# Values estimated by a neural network for possibly hypothetical materials (not simulated directly)

- BaPdC2 (P4/nmm): ML-r2SCAN+rVV10 bulk elastic modulus 77 GPa
- PdSeS4 (C2/c): ML-r2SCAN+U bulk elastic modulus 12 GPa
- HfCoIr4 (F-43m): ML-DFT-r2SCAN bulk elastic modulus 280 GPa
- ordered Hf0.5Zr0.5NI0.5Br0.5 (P2_1/m): ML-DFT-r2SCAN bulk elastic modulus 29 GPa
- Ba7Ag5Sn5Ir (P2_1/m): ML-DFT-r2SCAN bulk elastic modulus 33 GPa
- K6PdGe2 (Pc): ML-DFT-r2SCAN bulk elastic modulus 11 GPa
- BaSrCrRuO6 (Cmmm): ML-DFT-r2SCAN bulk elastic modulus 172 GPa
- MgFe6Ag (P-3m1): ML-DFT-r2SCAN bulk elastic modulus 124 GPa
- Sr2MnNbO6 (I4/m): ML-r2SCAN+U bulk elastic modulus 157 GPa
- ScNb2Ru3 (P4/mmm): ML-DFT-r2SCAN bulk elastic modulus 208 GPa
- MgMn2As4O12 (P1): ML-r2SCAN+U bulk elastic modulus 67 GPa
- Mg(SH)Br (Pnma): ML-DFT-r2SCAN bulk elastic modulus 24 GPa
- Y3Si2O6Cl5 (P-3m1): ML-DFT-r2SCAN bulk elastic modulus 29 GPa
- Er2LuC2 (Fddd): ML-DFT-PBEsol bulk elastic modulus 95 GPa
- TiInCoBiO7 (P-1): ML-r2SCAN+U bulk elastic modulus 166 GPa
- Mg14SnTe16 (Imm2): ML-r2SCAN+rVV10 bulk elastic modulus 35 GPa
- Nb3Sb(AsO4)6 (R3): ML-DFT-r2SCAN bulk elastic modulus 35 GPa
- Cr5Ir (P4/mmm): ML-DFT-r2SCAN bulk elastic modulus 138 GPa
- Sr2PbSe3F2 (Pnma): ML-DFT-r2SCAN bulk elastic modulus 44 GPa
- Sc6Ni8Zr8Sr7 (Fm-3m): ML-DFT-r2SCAN bulk elastic modulus 51 GPa
- Y4TaTe6P (C222): ML-r2SCAN+rVV10 bulk elastic modulus 55 GPa
- Ti2V10Os15Ru10Pt3 (Amm2): ML-DFT-r2SCAN bulk elastic modulus 320 GPa
- Ca4Pt3F (P4/mmm): ML-DFT-r2SCAN bulk elastic modulus 74 GPa
- Sc3Al2B3O12 (P21): ML-DFT-r2SCAN bulk elastic modulus 214 GPa
- Ba4Ni8PdPt3 (P-31m): ML-DFT-PBEsol bulk elastic modulus 80 GPa
- Hf14ThPt3N8 (P3): ML-DFT-r2SCAN bulk elastic modulus 202 GPa
- La3MgSi2 (Pnma): ML-DFT-r2SCAN bulk elastic modulus 49 GPa
- Gd4HfCI2N6 (P212121): ML-DFT-r2SCAN bulk elastic modulus 73 GPa
- Zn4Bi3Rh2W2O22 (R-3m): ML-DFT-r2SCAN bulk elastic modulus 149 GPa
- BaLaBi2S6 (P2_1/c): ML-r2SCAN+rVV10 bulk elastic modulus 52 GPa
- Y6AlSe3S2 (P1): ML-r2SCAN+rVV10 bulk elastic modulus 79 GPa
- TiAgGe2 (P-1): ML-DFT-r2SCAN bulk elastic modulus 102 GPa